Nb5Cr4Ru (P4/mmm)
functional: ML-r2SCAN
resistivity × MFP along the best axis: 8.6 ×10⁻¹⁶ Ω m²

Sr2MgGaPt (R3m)
functional: ML-r2SCAN+rVV10
resistivity × MFP along the best axis: 17.1 ×10⁻¹⁶ Ω m²

monoclinic LiNa13 (#10)
functional: ML-r2SCAN
resistivity × MFP along the best axis: 18.1 ×10⁻¹⁶ Ω m²

orthorhombic Ga5Mg2Ni3 (#72)
functional: ML-r2SCAN
resistivity × MFP along the best axis: 14.8 ×10⁻¹⁶ Ω m²

Ca2Ni4GeSb3 (P-4m2)
functional: ML-r2SCAN
resistivity × MFP along the best axis: 11.7 ×10⁻¹⁶ Ω m²

tetragonal BiIrPt (#129)
functional: ML-r2SCAN
resistivity × MFP along the best axis: 14.0 ×10⁻¹⁶ Ω m²

rhombohedral Al3GaNi6Sr2 (#161)
functional: ML-r2SCAN
resistivity × MFP along the best axis: 11.4 ×10⁻¹⁶ Ω m²

orthorhombic Ag2BiF6 (#31)
functional: ML-r2SCAN
resistivity × MFP along the best axis: 68.0 ×10⁻¹⁶ Ω m²

hexagonal MoRuZn (#194)
functional: ML-r2SCAN
resistivity × MFP along the best axis: 6.82 ×10⁻¹⁶ Ω m²

Bi2Ca (C2/m)
functional: ML-r2SCAN
resistivity × MFP along the best axis: 17.7 ×10⁻¹⁶ Ω m²

tetragonal AgIn2La8 (#123)
functional: ML-r2SCAN
resistivity × MFP along the best axis: 19.5 ×10⁻¹⁶ Ω m²

tetragonal Au4CaSi4Y (#123)
functional: ML-r2SCAN
resistivity × MFP along the best axis: 16.4 ×10⁻¹⁶ Ω m²

monoclinic AgBaSr2 (#5)
functional: ML-r2SCAN
resistivity × MFP along the best axis: 33.8 ×10⁻¹⁶ Ω m²

orthorhombic FeRuSi2 (#51)
functional: ML-r2SCAN
resistivity × MFP along the best axis: 18.8 ×10⁻¹⁶ Ω m²

monoclinic CN4NbTi2 (#10)
functional: ML-r2SCAN
resistivity × MFP along the best axis: 10.8 ×10⁻¹⁶ Ω m²

tetragonal AlPt4Sc5 (#123)
functional: ML-r2SCAN
resistivity × MFP along the best axis: 9.3 ×10⁻¹⁶ Ω m²

YScAg4 (P4/mmm)
functional: ML-r2SCAN
resistivity × MFP along the best axis: 16.2 ×10⁻¹⁶ Ω m²

monoclinic Bi3La6Ni2Te (#12)
functional: ML-r2SCAN+rVV10
resistivity × MFP along the best axis: 40.6 ×10⁻¹⁶ Ω m²

orthorhombic PdZn5Zr6 (#71)
functional: ML-r2SCAN
resistivity × MFP along the best axis: 23.4 ×10⁻¹⁶ Ω m²

rhombohedral IrRh9Sc3Y8 (#146)
functional: ML-r2SCAN
resistivity × MFP along the best axis: 23.0 ×10⁻¹⁶ Ω m²

tetragonal AuCl4Pd2Zr2 (#123)
functional: ML-r2SCAN
resistivity × MFP along the best axis: 17.5 ×10⁻¹⁶ Ω m²

orthorhombic Sc2SrZr (#38)
functional: ML-r2SCAN
resistivity × MFP along the best axis: 26.3 ×10⁻¹⁶ Ω m²

tetragonal GeInSc2Te4 (#82)
functional: ML-r2SCAN+rVV10
resistivity × MFP along the best axis: 42.5 ×10⁻¹⁶ Ω m²

triclinic AuBaCu (#2)
functional: ML-r2SCAN+rVV10
resistivity × MFP along the best axis: 19.4 ×10⁻¹⁶ Ω m²

hexagonal Ga3MnNb2 (#194)
functional: ML-r2SCAN
resistivity × MFP along the best axis: 25.0 ×10⁻¹⁶ Ω m²

monoclinic AlNi8Os2 (#12)
functional: ML-r2SCAN
resistivity × MFP along the best axis: 11.6 ×10⁻¹⁶ Ω m²

tetragonal Ni2Sc5Sn (#140)
functional: ML-r2SCAN
resistivity × MFP along the best axis: 21.6 ×10⁻¹⁶ Ω m²

trigonal CaNiPd5W3 (#147)
functional: ML-r2SCAN
resistivity × MFP along the best axis: 12.2 ×10⁻¹⁶ Ω m²

trigonal Ga4Li2Pt7SiY (#156)
functional: ML-r2SCAN
resistivity × MFP along the best axis: 13.4 ×10⁻¹⁶ Ω m²

Bi2HfCo9 (P4/mmm)
functional: ML-r2SCAN
resistivity × MFP along the best axis: 13.3 ×10⁻¹⁶ Ω m²

orthorhombic BaLaPdS3 (#63)
functional: ML-r2SCAN+rVV10
resistivity × MFP along the best axis: 20.8 ×10⁻¹⁶ Ω m²

hexagonal AlGeMn (#189)
functional: ML-r2SCAN
resistivity × MFP along the best axis: 13.8 ×10⁻¹⁶ Ω m²